Short answer: ML-estimated Debye temperature of Te4Pt is 197 K.